Estimates for ideal, clean interfaces

Cd(0001)/Ti(101̄1) junction / ML-estimated r2SCAN+rVV10 / work of separation 2.74 J/m²
NiSb₂(010)/polar orthorhombic ZrO₂(210) junction / ML-estimated r2SCAN+rVV10 (remark: this method failed a lab check: work of separation) / work of separation 0.63 J/m²
Cd(0001)/hexagonal ZnS(0001)A junction / ML-estimated r2SCAN+rVV10 (remark: this method failed a lab check: work of separation) / work of separation 0.65 J/m²
Ti₂O(0001)/V₃Ge(100) junction / ML-estimated r2SCAN+rVV10 / work of separation 4.39 J/m²
α-W(110)/In₂Si₂O₇(010) junction / ML-estimated r2SCAN+rVV10 (remark: this method failed a lab check: work of separation) / work of separation 2.33 J/m²
TaSi₂(101̄1)/tetragonal MoO₂(001) junction / ML-estimated r2SCAN+rVV10 / work of separation 2.27 J/m²
P2/c ScTaO4(110) on Pca21 HfO2(100) / ML-estimated r2SCAN+rVV10 / work of separation 2.04 J/m²
ScPt(110)/RuO₂(100) junction / ML-estimated r2SCAN+rVV10 / work of separation 3.34 J/m²
V₆Si₅(110)/BAs(110) junction / ML-estimated r2SCAN+rVV10 (remark: this method failed a lab check: work of separation) / work of separation 2.25 J/m²
Au(110)/LaBr₃(101̄0) junction / ML-estimated r2SCAN+rVV10 (remark: this method failed a lab check: work of separation) / work of separation 0.45 J/m²
I4/mcm CuAl2(211) on P4/mmm CoPt(101) / ML-estimated r2SCAN+rVV10 / work of separation 3.74 J/m²
MgRh₂O₄(100)/SrSe(100) junction / ML-estimated r2SCAN+rVV10 / work of separation 1.81 J/m²
Bi₂Al₄O₉(100)/Rb₂SnCl₆(110) junction / ML-estimated r2SCAN+rVV10 / work of separation 0.17 J/m²
HfTe₃(001)/cubic CdSe(100) junction / ML-estimated r2SCAN+rVV10 (remark: this method failed a lab check: work of separation) / work of separation 0.32 J/m²
TaN(112̄0) (P6̄m2)/Ti₃InN(100) junction / ML-estimated r2SCAN+rVV10 / work of separation 3.83 J/m²
LiGa(110)/BaZrN₂(001) junction / ML-estimated r2SCAN+rVV10 (remark: this method failed a lab check: work of separation) / work of separation 0.93 J/m²